Machine-learning estimates, not calculations

The Se$_\text{C}$-C$_\text{i}$ complex in 4H-SiC was studied in ML-predicted HSE06, where its binding energy (positive if they attract) (Se_C(0) + C_i(-1) → Se_C–C_i(-1)) equals 1.98 eV.
The Pt$_\text{Si}$-Cu$_\text{i}$ complex in diamond cubic Si was studied in ML-estimated HSE06, where its binding energy (positive if they attract) (Pt_Si(-1) + Cu_i(+1) → Pt_Si–Cu_i(0)) equals 0.85 eV.
Within ML-predicted HSE06, Se-vacancy-assisted migration of Se-site S in zinc-blende ZnSe (-2 charge state) is found to have a migration barrier of 2.53 eV.
Within ML-estimated HSE06, the Li$_\text{Al}$-V$_\text{Al}$ complex in alpha-Al$_2$O$_3$ in R$\bar{3}$c, No. 167 is found to have a binding energy (positive if they attract) (Li_Al(0) + v_Al(0) → Li_Al–v_Al(0)) of 1.45 eV.
The B$_\text{La}$-Na$_\text{i}$ complex in hexagonal La$_2$O$_3$ in P$\bar{3}$m1, No. 164 was studied in ML-estimated HSE06, where its binding energy (positive if they attract) (between neutral defects) equals 1.16 eV.
The In$_\text{Zr}$-La$_\text{Hf}$ complex in monoclinic HfZrO$_4$ (hafnium zirconium oxide) in Pc, No. 7 (alloy with ordered site occupancy) was studied in ML-HSE06, where its binding energy (positive if they attract) (In_Zr(0) + La_Hf(+1) → In_Zr–La_Hf(+1)) equals 0.89 eV.
Within ML-HSE06, the Ta$_\text{B}$-Ta$_\text{B}$ complex in cubic BAs in F$\bar{4}$3m, No. 216 is found to have a binding energy (positive if they attract) (Ta_B(0) + Ta_B(0) → Ta_B–Ta_B(0)) of 0.52 eV.
Within ML-r²SCAN, O-vacancy-assisted migration of O-site P in rock-salt MgO (neutral) is found to have a migration barrier of 3.79 eV.
Within surrogate HSE06, the Li$_\text{Hf}$-Mg$_\text{Hf}$ complex in orthorhombic HfO$_2$ (hafnium oxide) in Pca2$_1$, No. 29 is found to have a binding energy (positive if they attract) (between neutral defects) of 1.54 eV.
Diffusion of interstitial Mn in cuprite Cu$_2$O (+2 charge state) was studied in surrogate r²SCAN, where its migration barrier equals 0.53 eV.
Within ML-HSE06, the Cl$_\text{As}$-Sn$_\text{Ga}$ complex in zinc-blende GaAs in F$\bar{4}$3m, No. 216 is found to have a binding energy (positive if they attract) (Cl_As(+2) + Sn_Ga(+1) → Cl_As–Sn_Ga(+3)) of -0.79 eV.
The In$_\text{Zr}$-Mn$_\text{Zr}$ complex in m-ZrO$_2$ was studied in ML-predicted HSE06, where its binding energy (positive if they attract) (In_Zr(-1) + Mn_Zr(-1) → In_Zr–Mn_Zr(-2)) equals -0.06 eV.
S on F's site next to Y on Ca's site in CaF2 in Fm-3m was studied in estimated HSE06, where its binding energy (positive if they attract) (S_F(-1) + Y_Ca(+1) → S_F–Y_Ca(0)) equals 1.08 eV.
Within ML-estimated HSE06, the B$_\text{Ti}$-Li$_\text{i}$ complex in anatase TiO$_2$ in I4$_1$/amd, No. 141 (remark: shallow levels aren't counted) is found to have a transition level above valence band (+1/0) of 0.84 eV.
In-vacancy-assisted migration of In-site Nb in zinc-blende InP (-2 charge state) was studied in surrogate r²SCAN, where its migration barrier equals 1.8 eV.
Within ML-HSE06, Ga-vacancy-assisted migration of Ga-site As in wurtzite GaN (-1 charge state) is found to have a migration barrier of 3.08 eV.
Within ML-estimated HSE06, diffusion of interstitial Nb in wurtzite BeO (+3 charge state) is found to have a migration barrier of 2.14 eV.
The H$_\text{i}$-Ni$_\text{i}$ complex in alpha-quartz GeO$_2$ in P3$_1$21, No. 152 was studied in surrogate HSE06, where its binding energy (positive if they attract) (between neutral defects) equals 0.45 eV.
Within ML-predicted HSE06, Ag on Ga's site next to Zn on Ga's site in beta-Ga2O3 in C2/m (remark: shallow levels aren't counted) is found to have a transition level above valence band (0/-1) of 1.24 eV.
Ag on Ce's site next to Al on Ce's site in ceria (CeO2) in Fm-3m was studied in estimated HSE06 (remark: shallow levels aren't counted), where its transition level above valence band (-2/-3) equals 1.71 eV.
Within ML-HSE06, Ti on In's site next to W on In's site in bixbyite In2O3 in Ia-3 is found to have a binding energy (positive if they attract) (Ti_In(+1) + W_In(+3) → Ti_In–W_In(+4)) of -0.75 eV.
The Co$_\text{i}$-Fe$_\text{i}$ complex in molybdenite (MoS$_2$) in P6$_3$/mmc, No. 194 was studied in surrogate HSE06, where its binding energy (positive if they attract) (Co_i(0) + Fe_i(+1) → Co_i–Fe_i(+1)) equals 0.34 eV.
The S$_\text{Ge}$-Cr$_\text{i}$ complex in diamond-cubic Ge in Fd$\bar{3}$m, No. 227 was studied in ML-HSE06 (remark: shallow levels aren't counted), where its transition level above valence band (+2/+1) equals 0.13 eV.
Within surrogate HSE06, the Sb$_\text{C}$-Cl$_\text{i}$ complex in diamond (C) is found to have a binding energy (positive if they attract) (Sb_C(+1) + Cl_i(+1) → Sb_C–Cl_i(+2)) of -0.95 eV.